Neural-network predictions for known or invented materials (not first-principles results):

Ga2 Mg1 O6 Ti1 (R3) / ML-r2SCAN meta-GGA / maximum longitudinal piezoelectric modulus e: 1.27 C m⁻²
MnC6N2H4Br2 (P2_1) / ML-r2SCAN+rVV10 and HSE06 / maximum longitudinal piezoelectric modulus e: 0.12 C m⁻²
Al1 Mg1 N1 O1 (Pca2_1) / ML-r2SCAN meta-GGA / maximum longitudinal piezoelectric modulus e: 1.64 C m⁻²
C14H9ClN4O2 (P2_1) / ML-r2SCAN meta-GGA / maximum longitudinal piezoelectric modulus e: 0.10 C m⁻²
Au3 Nb1 Se2 Te2 (Cmm2) / ML-r2SCAN+rVV10 and r2SCAN / maximum longitudinal piezoelectric modulus e: 0.18 C m⁻²
Dy3 Fe1 In1 S7 (P6_3) / ML-r2SCAN and HSE06 / maximum longitudinal piezoelectric modulus e: 0.80 C m⁻²
Sr3Mn6Sn6H16C23O22 (P1) / ML-r2SCAN meta-GGA / maximum longitudinal piezoelectric modulus e: 0.51 C m⁻²
Al1 Cd1 Ga1 Te4 (I-4) / ML-r2SCAN meta-GGA / maximum longitudinal piezoelectric modulus e: 0.11 C m⁻²
Cd1 Hf1 Mg2 Se5 (I-42d) / ML-r2SCAN meta-GGA / maximum longitudinal piezoelectric modulus e: 0.20 C m⁻²
Sr(SeH)2 (P212121) / ML-r2SCAN meta-GGA / maximum longitudinal piezoelectric modulus e: 0.07 C m⁻²
Be1 Cd1 S2 (Pmc2_1) / ML-r2SCAN meta-GGA / maximum longitudinal piezoelectric modulus e: 0.22 C m⁻²
Ge2 P3 Sb1 Zn2 (C2) / ML-r2SCAN+rVV10 and r2SCAN / maximum longitudinal piezoelectric modulus e: 0.13 C m⁻²
Zn2InTaO6 (P1) / ML-r2SCAN meta-GGA / maximum longitudinal piezoelectric modulus e: 1.72 C m⁻²
CaCoF4 (Cmc21) / ML-PBEsol+U / maximum longitudinal piezoelectric modulus e: 0.41 C m⁻²
Al4Sn2SeS (I-4) / ML-r2SCAN meta-GGA / maximum longitudinal piezoelectric modulus e: 0.28 C m⁻²
Ga4P3As (P-43m) / ML-r2SCAN+rVV10 and r2SCAN / maximum longitudinal piezoelectric modulus e: 0.22 C m⁻²